Estimated by a model fitted to DFT

Calculations on a magnesium–silicon defect pair (MgZr–SiO) in ordered Hf0.5Zr0.5O2 (#7) (an ordered alloy) with surrogate HSE06 hybrid DFT yield an association energy (neutral defects, > 0 is attractive) of 5.56 eV.

Calculations on a tellurium–lithium defect pair (Te_O–Li_i) in anatase titanium dioxide (#141) with ML-estimated HSE06 hybrid DFT yield an association energy (Te_O[0] + Li_i[+1] → (Te_O–Li_i)[+1], > 0 is attractive) of 0.1 eV.

With ML-predicted HSE06 hybrid DFT, we obtain for a carbon–chromium defect pair (C_i–Cr_i) in α-quartz germanium dioxide (remark: shallow levels aren't counted) a (+2/+1) thermodynamic transition level above the valence band edge of 2.58 eV.

Calculations on an arsenic–antimony defect pair (AsC–SbC) in cubic diamond (carbon) with ML-HSE06 hybrid DFT (remark: shallow levels aren't counted) yield a (+2/+1) thermodynamic transition level above the valence band edge of 3.24 eV.

With ML-HSE06 hybrid DFT, we obtain for an aluminum–oxygen defect pair (Al_Hf–O_i) in monoclinic hafnium oxide an association energy (Fermi energy at the conduction band edge, > 0 is attractive) of 0.03 eV.

Calculations on an arsenic–chlorine defect pair (AsN–ClN) in aluminum nitride with ML-HSE06 hybrid DFT yield an association energy (As_N[0] + Cl_N[+2] → (As_N–Cl_N)[+2], > 0 is attractive) of 0.06 eV.

With estimated HSE06 hybrid DFT, we obtain for a hafnium–chlorine defect pair (Hf_Zn–Cl_i) in zinc-blende ZnS an association energy (Hf_Zn[+2] + Cl_i[0] → (Hf_Zn–Cl_i)[+2], > 0 is attractive) of 0.37 eV.

Calculations on a zinc-vacancy complex (ZnGe–VGe) in germanium with estimated HSE06 hybrid DFT yield an association energy (Zn_Ge[-2] + Va_Ge[0] + 2 h⁺ → (Zn_Ge–Va_Ge)[0], > 0 is attractive) of 1.34 eV.